Estimated by a model fitted to DFT

periclase (MgO), vacancy–Cl complex (V_O–Cl_i)
functional: estimated HSE06
remark: shallow levels aren't counted
E(2+/+) - E_VBM: 2.2 eV

cubic Sc2O3, In–Ni complex (In_Sc–Ni_i)
functional: surrogate HSE06
remark: shallow levels aren't counted
E(+/0) - E_VBM: 3.44 eV

wurtzite AlN, Hf–P complex (Hf_Al–P_N)
functional: ML-HSE06
remark: shallow levels aren't counted
E(3+/2+) - E_VBM: 0.19 eV

baddeleyite (ZrO2), Nb–Ta complex (Nb_Zr–Ta_Zr)
functional: surrogate HSE06
remark: shallow levels aren't counted
E(2+/+) - E_VBM: 3.63 eV